# Values estimated by a neural network for known or invented materials

Formula  Symmetry  Case  Method  Median τ_ph (heat carriers) [ps]
SrGeIrO6  P-31c  absolute temperature 300 K  ML-DFT-r2SCAN  11.9
SnBiO2Cl  Cmcm  absolute temperature 300 K  ML-DFT-r2SCAN  7.7
BaMn2SnO6  R3  absolute temperature 300 K  ML-r2SCAN+U  12.2
MnV2O6  Cm  absolute temperature 300 K  ML-r2SCAN+U  1.59
Na2H2Se  C2/c  absolute temperature 300 K  ML-DFT-r2SCAN  3.33
C4H8N2O2S  P-1  absolute temperature 300 K  ML-DFT-r2SCAN  3.41
Ba3BeVCoO9  P-1  at 300 K  ML-r2SCAN+U  6.7
DyWO4Br  P-1  absolute temperature 300 K  ML-DFT-r2SCAN  4.4
SrAlInSe2S2  Pmc21  absolute temperature 300 K  ML-r2SCAN+rVV10  8.8
SrHf3Zn6O13  Fm-3m  absolute temperature 300 K  ML-DFT-r2SCAN  7.5
Ca3Mg2Cu2P4  P-3m1  absolute temperature 300 K  ML-DFT-r2SCAN  7.0
Cs3Ca2USe6  Cmce  absolute temperature 300 K  ML-r2SCAN+rVV10  11.4
LaThN2I  P21/m  absolute temperature 300 K  ML-DFT-r2SCAN  12.7
Cs3Sr2USe6  C2/m  at 300 K  ML-r2SCAN+rVV10  13.0
Sr2GaGeAs  P3  absolute temperature 300 K  ML-r2SCAN+rVV10  11.2
pyrochlore Y2Ru2O7  -  absolute temperature 300 K  ML-DFT-r2SCAN  17.7
Sr2WMoO8  I-4  absolute temperature 300 K  ML-DFT-r2SCAN  5.7
AlMoSbO6  P42nm  absolute temperature 300 K  ML-r2SCAN+U  14.0
KF  Fm-3m  absolute temperature 300 K  ML-DFT-r2SCAN  4.9
NiAsF6  P-1  at 300 K  ML-r2SCAN+rVV10  4.8
ScIn3S6  P21/m  absolute temperature 300 K  ML-DFT-r2SCAN  5.1
Cd5Be2O7  C2  absolute temperature 300 K  ML-DFT-r2SCAN  17.2
LiInW2O8  P2/c  absolute temperature 300 K  ML-DFT-r2SCAN  7.0
Sr5Sb4  Cmce  at 300 K  ML-r2SCAN+rVV10  8.8